Crystal	Space group	Case	Method	Remark	Result
PbO	Pbcm	N on O's site	an ML model of the study of a defect (r2SCAN+rVV10, against HSE06's band edges)	further charges may be stable	E_form (mid-gap Fermi level, growth conditions favoring the defect) 2.64 eV
CaAlF5	P21/c	(10-4) surface	ML-r2SCAN	-	γ_surf 0.59 J m-2
interface of LaAlxLu1−xO3 (x = 0.25) with SrxPb1−xZrO3 (x = 0.5), pseudomorphic on Sr0.5Pb0.5HfO3(001)	-	-	an ML model of a dielectric-dependent hybrid with spin–orbit coupling	this method failed a lab check	valence band offset of LaAl0.25Lu0.75O3 with respect to Sr0.5Pb0.5ZrO3 -0.40 eV
(010) K5P2I2 surface	No. 64	-	ML-r2SCAN+rVV10	-	VBM depth below vacuum 2.49 eV